Estimates, from a fitted model

# ML-estimated volume resistivity [μΩ cm]; ML-estimated Debye temperature [K]
Ni2RbS2, 176 230
PrAl1.06Si0.94, 54 460
GeSi2Au5, 47.0 170
V0.85Mo0.15P, 90 620